{"formula": "Zn2Fe4CoCu", "sg": "P1", "xc": "ML-DFT (r2SCAN)", "estimated band gap with spin-orbit coupling [eV]": 0.00}
{"formula": "Zn2CuSbTe4", "sg": "I-42m", "xc": "ML-r²SCAN+rVV10", "elastic constant (C66) [GPa]": 16.8}
{"formula": "Hf4Zn8Pd3Pt", "sg": "P-1", "xc": "ML-DFT (r2SCAN)", "reflectance (633 nm) [%]": 57.3}
{"formula": "Zr2MnSb3", "sg": "P-4m2", "xc": "ML-DFT (r2SCAN)", "states at the Fermi level [per eV per atom]": 0.473}
{"formula": "Ca7OCl12", "sg": "R-3", "xc": "ML-r²SCAN+rVV10", "hole mass (in the ab plane) [m_e]": 12.1}
{"formula": "Dy2CuGa8O16", "sg": "P21/c", "case": "at 300 K", "xc": "ML-DFT (r2SCAN)", "frequency below which heat is carried (90%) [cm-1]": 184}
{"formula": "TlYSiSe4", "sg": "P21", "case": "neutral Se vacancy", "xc": "ML-r²SCAN+rVV10", "change of the net moment by a vacancy [μB]": 0.001}
{"formula": "SiSb3PdS7", "sg": "P2_13", "case": "missing S atom", "xc": "ML-DD-RSH-CAM", "remark": "further charges may be stable", "transition level below conduction band (+1/0) [eV]": 0.82}
{"formula": "FeCo5Sc2N2", "sg": "I4/mmm", "xc": "ML-DFT (r2SCAN)", "largest atomic moment [μB]": 2.99}
{"formula": "Zr8Ti4V2Ir", "sg": "Imm2", "xc": "ML-DFT (r2SCAN)", "Young's modulus [GPa]": 101}
{"formula": "Na11SnAs4", "sg": "P-4m2", "xc": "ML-DFT (r2SCAN)", "vibrational free energy (600 K) [meV/atom]": -197}
{"formula": "Sb2Te", "sg": "Pm", "xc": "ML-r²SCAN+rVV10", "interband ε2 (3 eV)": 12.5}
{"formula": "Y2Zn3Cr3GaS12", "sg": "P-1", "xc": "ML-r²SCAN and HSE06", "reflectance below the gap": 0.198}
{"formula": "NaCuFeF6", "sg": "C2/c", "xc": "ML-r²SCAN+U", "widest phonon gap [cm-1]": 17}
{"formula": "La4In2CN", "sg": "P-3m1", "xc": "ML-DFT (r2SCAN)", "reflectance (dip in reflectance) [%]": 40.9}
{"formula": "CsCdZnCl5", "sg": "C2/c", "xc": "ML-r²SCAN+rVV10 shifted to the HSE06 gap", "efficiency of an ideal solar cell 0.5 μm thick by direct absorption [%]": 0.0}